Properties predicted by machine learning for real and hypothetical materials (not simulated directly)

When Co on the Se site in CuBSeS (Cc) (in the growth that favours it most) is calculated with ML-r2SCAN with HSE06 band edges (remark: further charges may be stable), the midgap formation energy is 2.3 eV.